ML-r2SCAN meta-GGA gives crystalline MoNbN2 on an amorphous HfSiO4 substrate (remark: a learned potential made the glass; this method failed a lab check) a Φm,eff of 4.03 eV.
ML-r2SCAN meta-GGA gives crystalline IrPd on an amorphous HfSiO4 substrate (remark: a learned potential made the glass; this method failed a lab check) a Φm,eff of 5.38 eV.
ML-r2SCAN meta-GGA gives largely disordered BaLu on amorphous Al2O3 (remark: a learned potential made the glass; this method failed a lab check) a Φm,eff of 3.13 eV.
ML-r2SCAN meta-GGA gives Ti3Fe on an amorphous SiO2 substrate (remark: a learned potential made the glass; this method failed a lab check) a Φm,eff of 3.69 eV.
ML-r2SCAN meta-GGA predicts that crystalline Nb3HfC4 on an amorphous HfO2 substrate (remark: a learned potential made the glass; this method failed a lab check) has a Φm,eff of 4.11 eV.
ML-r2SCAN meta-GGA predicts that crystalline Mg3Co on an amorphous ZrO2 substrate (remark: a learned potential made the glass; this method failed a lab check) has a Φm,eff of 3.51 eV.
ML-r2SCAN meta-GGA predicts that crystalline Ta3La on an amorphous HfO2 substrate (remark: a learned potential made the glass; this method failed a lab check) has a Φm,eff of 3.43 eV.
ML-r2SCAN meta-GGA gives crystalline W3ZrC4 on an amorphous ZrO2 substrate (remark: a learned potential made the glass; this method failed a lab check) a Φm,eff of 4.00 eV.
ML-r2SCAN meta-GGA gives crystalline TaZrN2 on an amorphous Al2O3 substrate (remark: a learned potential made the glass; this method failed a lab check) a Φm,eff of 4.53 eV.
ML-r2SCAN meta-GGA predicts that crystalline Zr3MoC4 on an amorphous ZrO2 substrate (remark: a learned potential made the glass; this method failed a lab check) has a Φm,eff of 4.04 eV.
ML-r2SCAN meta-GGA gives OsNi on an amorphous HfSiO4 substrate (remark: a learned potential made the glass; this method failed a lab check) a Φm,eff of 4.65 eV.
ML-r2SCAN meta-GGA predicts that Nb3Zn on an amorphous HfO2 substrate, with 2 interfacial O atoms per nm² (remark: a learned potential made the glass; this method failed a lab check) has a Φm,eff of 3.93 eV.
ML-r2SCAN meta-GGA gives AgPt on an amorphous Al2O3 substrate (remark: a learned potential made the glass; this method failed a lab check) a Φm,eff of 4.44 eV.
ML-r2SCAN meta-GGA gives crystalline Ni3Os on an amorphous HfSiO4 substrate, with 2 interfacial O atoms per nm² (remark: a learned potential made the glass; this method failed a lab check) a Φm,eff of 5.23 eV.
ML-r2SCAN meta-GGA predicts that HfTi on an amorphous ZrO2 substrate, with 7 interfacial O atoms per nm² (remark: a learned potential made the glass; this method failed a lab check) has a Φm,eff of 3.58 eV.
ML-r2SCAN meta-GGA predicts that crystalline CuNi on an amorphous Al2O3 substrate (remark: a learned potential made the glass; this method failed a lab check) has a Φm,eff of 4.84 eV.